amorphous P0.7Si0.3O2.35 on GaN | ML-r2SCAN with hybrid band edges (remark: a learned potential made the glass; this method failed a lab check) | conduction band offset (insulator relative to the semiconductor): 4.69 eV